# Learned estimates of DFT results for known or invented materials (not simulated directly)

When Pb$_3$Sc$_5$O$_{12}$ [P-3m1] is calculated with ML-HSE06, the predicted VBM–CBM gap is 0.30 eV.
When BaPdAlSi2 [I4mm] is calculated with ML-HSE06, the predicted VBM–CBM gap is 0.00 eV.
When FeNb$_2$O$_4$ [C2/c] is calculated with ML-HSE06, the predicted VBM–CBM gap is 1.13 eV.
When NaBa$_2$AcTe$_4$ [P2/m] is calculated with ML-HSE06, the predicted VBM–CBM gap is 2.06 eV.
We ran ML-HSE06 on Ca$_2$LaFe$_2$BiO$_8$ [Pmc2$_1$] and found that its predicted VBM–CBM gap is 3.28 eV.
We ran ML-HSE06 on NaSiON [Pca21] and found that its predicted VBM–CBM gap is 5.53 eV.
When Rb$_2$CaThO$_4$ [P2/m] is calculated with ML-HSE06, the predicted VBM–CBM gap is 4.63 eV.
When HTi$_2$ [F-43m] is calculated with an ML model of an optimally tuned hybrid, the predicted VBM–CBM gap is 0.92 eV.
We ran ML-HSE06 on ScGe$_3$N$_5$ [P6$_3$/m] and found that its predicted VBM–CBM gap is 3.51 eV.
We ran ML-HSE06 on NiAlCrGeO$_6$ [Cc] and found that its predicted VBM–CBM gap is 4.47 eV.
When HoLu7Ta8O32 [C2] is calculated with ML-HSE06 (remark: 4f levels left out), the predicted VBM–CBM gap is 5.95 eV.
We ran ML-HSE06 on Ba$_{14}$Sr$_8$Pd$_{12}$O$_{43}$ [Cmc2$_1$] and found that its predicted VBM–CBM gap is 1.92 eV.
When AlCuGe$_2$As$_3$N$_7$ [P-1] is calculated with ML-DD-r²SCANH with spin-orbit coupling, the predicted VBM–CBM gap is 2.61 eV.
When Rb$_{10}$Hg$_2$S$_7$ [Fmm2] is calculated with ML-HSEsol, the predicted VBM–CBM gap is 2.82 eV.
When C20H34N4O4S2 [P-1] is calculated with ML-HSE06, the predicted VBM–CBM gap is 4.12 eV.
We ran ML-HSE06 on Sn$_7$Ge$_{10}$Te$_{12}$Se$_5$ [Cmcm] and found that its predicted VBM–CBM gap is 0.42 eV.
We ran ML-HSE06 on Rb$_6$Si$_2$H$_5$S$_4$Cl [I4] and found that its predicted VBM–CBM gap is 4.68 eV.
We ran ML-DD-r²SCANH with spin-orbit coupling on WIn$_6$Tl$_2$Se$_8$ [Cm] and found that its predicted VBM–CBM gap is 1.11 eV.
When Sr$_3$MgBi$_2$As$_4$ [P-42m] is calculated with ML-HSE06, the predicted VBM–CBM gap is 0.00 eV.
When Hf$_{10}$Mn$_3$Fe$_2$S$_{13}$ [P4/mmm] is calculated with ML-HSE06, the predicted VBM–CBM gap is 0.00 eV.
We ran ML-HSE06 on C$_9$H$_8$AgP$_5$O$_3$Te$_2$ [P2$_1$] and found that its predicted VBM–CBM gap is 2.59 eV.
We ran ML-HSE06 on Mg2BSbTe2 [Pmn21] and found that its predicted VBM–CBM gap is 1.33 eV.
When Li$_2$Mg$_2$Ge$_5$O$_{13}$ [P-1] is calculated with ML-HSE06, the predicted VBM–CBM gap is 4.96 eV.
When MnH₂C₆O₄S [C2/c] is calculated with ML-evGW0, the predicted VBM–CBM gap is 4.76 eV.
When Sr8MgZn7As8H8 [Pnma] is calculated with ML-HSE06, the predicted VBM–CBM gap is 1.72 eV.
We ran ML-HSE06 on NaAlAgBSe$_4$ [P1] and found that its predicted VBM–CBM gap is 2.95 eV.
We ran ML-GW (G₀W₀@r²SCAN) on ordered AgGa$_{0.5}$Al$_{0.5}$Se$_2$ [I-4] and found that its predicted VBM–CBM gap is 2.04 eV.
We ran ML-HSE06 on ZrPdSn$_2$Ge [R-3] and found that its predicted VBM–CBM gap is 0.00 eV.
We ran ML-HSE06+D3 on Cu$_2$BaGeS$_4$ [P-1] and found that its predicted VBM–CBM gap is 2.46 eV.
We ran ML-HSE06 on Li2SbSe3 [P-1] and found that its predicted VBM–CBM gap is 1.96 eV.
We ran ML-HSE06 on Si2Ni15GeN3 [P4/mmm] and found that its predicted VBM–CBM gap is 0.00 eV.
We ran ML-HSE06 on Sr$_3$Mo$_2$O$_9$ [R-3c] and found that its predicted VBM–CBM gap is 4.16 eV.